Crystal	Symmetry	Method	Predicted band gap [eV]
BaTiMoO5	Pnma	ML-HSE	0.95
MnGeO	Pmn21	ML-HSE	0.00